* cubic LaAlO3(100)/SrZnO2(101): ML-r2SCAN+rVV10 (remark: this method failed a lab check) work per unit area to separate the interface into two free surfaces 2.18 J m-2